Estimated by a model fitted to DFT

## MoN(10-10) with a CuS2(100) overlayer
ML-predicted r2SCAN+rVV10 results
work of separation W_sep: 1.37 J m-2

## LaN(100) with a cubic ZnS(110) overlayer
ML-predicted r2SCAN+rVV10 results
work of separation W_sep: 0.92 J m-2

## CaCl2(100) with a TaGe2(10-10) overlayer
ML-predicted r2SCAN+rVV10 results
remark: this method failed a lab check: work of separation
work of separation W_sep: 0.78 J m-2

## Ni(111) on Ta2C(01−12) (anti-CdI2 structure)
ML-predicted r2SCAN+rVV10 results
remark: this method has passed no lab check, and failed one on pairs that react
work of separation W_sep: 4.18 J m-2